Estimates for ideal, clean interfaces

{"compound": "cubic VN (100) on orthorhombic CuTe (001)", "method": "surrogate r²SCAN+rVV10", "work of separation [J/m²]": 0.62}
{"compound": "orthorhombic YF₃ (101) on hexagonal CdBr₂ (0001) [4H polytype]", "method": "surrogate r²SCAN+rVV10", "work of separation [J/m²]": 0.23}
{"compound": "trigonal Ta₂C (01-11) on cubic CoSi (111)", "method": "surrogate r²SCAN+rVV10", "work of separation [J/m²]": 4.31}
{"compound": "cubic LiH (100) on tetragonal ZnAl₂Se₄ (100)", "method": "surrogate r²SCAN+rVV10", "work of separation [J/m²]": 0.24}